Estimated by a model fitted to DFT

Ba2Nb5O9 (001)/Mo3Ga (110) by ML-predicted r2SCAN+rVV10 => interfacial work of separation 2.46 J m⁻²
Sb2S3 (100)/SrO (100) by ML-predicted r2SCAN+rVV10 => interfacial work of separation 0.41 J m⁻²